Wherever a method is named below, the value is a machine-learned estimate of what it would give, not a calculation or measurement. Some random noise has been added.

The short answer is that the ML-predicted r²SCAN separation energy per unit area (after relaxation, impurity kept on the side that minimizes the energy) for a film of Ag(111) on ζ-Fe2N-type W2C(101) with 10.6 oxygen atoms per square nanometre at the interface (remark: not checked against measurements) is about 0.6 J/m^2.
Based on ML-predicted r²SCAN, the film-substrate work of separation (including relaxation, with the impurity remaining on the surface where it is more stable) for a film of Ag(111) on Al2O3(0001) (corundum type) with an amount of hydrogen equivalent to 1/2 ML at the interface (remark: not checked against measurements) is estimated at 0.32 J/m^2.
For the relaxed work of separation (cost per unit area of detaching the film, with the impurity on the more favourable face) of the Ti(0001)/rock salt-type ScN(001) boundary decorated with 6.0e14 fluorine atoms per square centimetre (remark: not checked against measurements), ML-predicted r²SCAN yields 1.63 J/m^2.
What does ML-predicted r²SCAN give for the relaxed separation energy per unit area of a film of Ag(001) on molybdenum disilicide-type MoSi2(001) with nitrogen at an areal density of 10.9 nm^-2 at the interface (remark: not checked against measurements)? about 0.9 J/m^2.
ML-predicted r²SCAN | the Al3Sc(111)/anti-CdI2-type Ta2C(0001) stack with 1.1e15 atoms/cm² of manganese between the layers (remark: not checked against measurements) | interfacial work of separation | 3.9 J/m^2
If ML-predicted r2SCAN+rVV10 is used for the Ir(001)/rhenium trioxide-type ReO3(110) interface after the addition of oxygen at 0.38 monolayer coverage (remark: this method has passed no lab check, and failed one on pairs that react), the resulting work of separation is about 1.96 J/m^2.
Within the ML-predicted r²SCAN approximation, the relaxed work of adhesion for Os(0001) deposited over carbon impurities at 5.1e14 cm⁻² on fluorite-type PbF2(110) (remark: not checked against measurements) takes the value 0.3 J/m^2.
Estimated relaxed work of separation (impurity left on the energetically preferred surface) for Pd(111) on tugarinovite-type MoO2(100) with 4.9 chlorine atoms per square nanometre between them (remark: not checked against measurements) (ML-predicted r²SCAN): 0.51 J/m^2.
ML-predicted r²SCAN puts the work of separation (relaxed separated slabs minus the joined interface, per unit area, with the impurity on its preferred side) for Zr(0001) bonded to bixbyite-type Sc2O3(110) with boron impurities at 2.2e14 cm⁻² in between (remark: not checked against measurements) at 1.96 J/m^2.
For the relaxed film-substrate work of separation of the Ba(110)/CuAl2-type Ta2Si(112) junction incorporating sulfur at an areal density of 9.5 nm^-2 (remark: not checked against measurements), ML-predicted r²SCAN yields about 1.01 J/m^2.
Next is the RuAl(110)/ζ-Fe2N-type W2C(111) interface with sulfur at a dose of 1.3e15 cm^-2 (remark: not checked against measurements), where ML-predicted r²SCAN puts the relaxed film-substrate work of separation at 2.3 J/m^2.
For the Be(0001)/rutile-type MgF2(101) stack with 5.9 atoms/nm² of sulfur between the layers (remark: not checked against measurements), the ML-predicted r²SCAN relaxed separation work (lower of the values for leaving the impurity on the film or on the substrate) is about 0.0 J/m^2.
The relaxed adhesion energy (work per area to split the interface, minimized over which surface keeps the impurity) for the TiN(001)-on-SiC(110) (zinc blende type) interface carrying 11.2 aluminum atoms per square nanometre (remark: not checked against measurements), according to ML-predicted r²SCAN, is 1.09 J/m^2.
